Formula; Symmetry; System; Method; Remark; Result
Ba₄GeSiS₈(110) surface; #26; -; ML-r2SCAN+rVV10; -; surface formation energy 0.6 J m-2
GdAu; #63; neutral Gd vacancy, Gd-rich limit; ML-r2SCAN; -; E_form 2.5 eV
Zr6Ir5N; C2/m; (131) surface; ML-RPBE; -; N adsorption energy (RPBE) -1.2 eV
Mg₂TcN₃; #2; antisite N on the Mg sublattice, Δμ at the growth limit of lowest defect ΔHf; ML-r2SCAN with HSE06 band edges; further charges may be stable; energy of defect formation with the Fermi level at the gap centre 4.2 eV